Values estimated by a neural network for real and hypothetical materials.

[an ML model of a dielectric-dependent hybrid + SOC] Na₀.₅K₀.₅NbO₃/LaLu₀.₂₅Sc₀.₇₅O₃, coherently strained to (001)-oriented GdScO₃ (remark: this method failed a lab check): conduction-band edge of LaSc₀.₇₅Lu₀.₂₅O₃ above that of K₀.₅Na₀.₅NbO₃ = 3.39 eV
[an ML model of a dielectric-dependent hybrid + SOC] β-Ga₁.₅Al₀.₅O₃/β-Al₀.₅In₀.₂₅Ga₁.₂₅O₃, coherently strained to (010)-oriented β-In₀.₂₅Ga₁.₇₅O₃ (remark: this method failed a lab check): conduction-band edge of β-Al₀.₅In₀.₂₅Ga₁.₂₅O₃ above that of β-Al₀.₅Ga₁.₅O₃ = -0.19 eV